Surrogate-model predictions

At the ML-predicted HSE06 level, the first-neighbour pair formed by a single Li interstitial and the Te-on-O substitution in wurtzite BeO (P63mc) shows a binding energy for all-neutral constituents of 1.16 eV.
According to estimated HSE06, the Cl_S-Cr_i complex in zinc-blende ZnS (remark: shallow levels aren't counted) has a thermodynamic +1/0 level above the valence band of 2.75 eV.
According to surrogate HSE06, the Cl_i-Co_i pair in fluorite CeO2 has a binding energy for Cl_i(+1) + Co_i(+3) → Cl_i–Co_i(+4) of 0.17 eV.
According to ML-predicted HSE06, As on P's site next to a vacancy of P in zinc-blende GaP has a binding energy for all-neutral constituents of 0.26 eV.
According to ML-estimated r2SCAN, P on the Ge site paired with a Ge vacancy in the +1 charge state in Ge (Fd-3m) (diamond-cubic) has a hopping barrier for long-range diffusion of 1.48 eV.
According to surrogate HSE06, a P_C substitution next to substitutional Re on the C sublattice in 4H-SiC (remark: shallow levels aren't counted) has a E(+2/+1) − E_VBM of 2.15 eV.
At the surrogate DFT-HSE06 level, S on Si's site next to interstitial vanadium (V, which isn't a vacancy) in diamond cubic Si (Fd-3m) shows a binding energy (positive if they attract) (Fermi level at mid-gap) of 1.26 eV.
At the ML-estimated HSE06 level, the In_Y-Zr_Y complex in cubic Y2O3 (Ia-3) shows a binding energy (attraction positive) for In_Y(0) + Zr_Y(+1) → In_Y–Zr_Y(+1) of 0.12 eV.
According to ML-HSE06, a nearest-neighbor pair of a Na interstitial and a vacancy on the N site in wurtzite AlN (remark: shallow levels aren't counted) has a transition level above valence band (0/-1) of 4.67 eV.
According to surrogate HSE06, the Ni_i defect and one Fe atom in place of a host Ga atom side by side in wurtzite GaN (P63mc) has an equilibrium binding energy at the valence band's top of 0.17 eV.
According to ML-estimated HSE06, the Zn_B-V_B complex in h-BN (P63/mmc) (remark: shallow levels aren't counted) has a transition level above valence band (-1/-2) of 3.36 eV.
At the ML-estimated HSE06 level, As on O's site next to Y on Hf's site in polar orthorhombic HfO2 (remark: shallow levels aren't counted) shows a CBM-referenced depth of ε(+4/+2) of 4.22 eV.